Estimated by a model fitted to DFT

At the ML-estimated HSE06 hybrid DFT level, Va_Ge-Ta_Si in zinc-blende GeSi (atomically ordered alloy) shows a binding energy (positive if they attract) (Fermi level at the valence band's top) of 1.15 eV.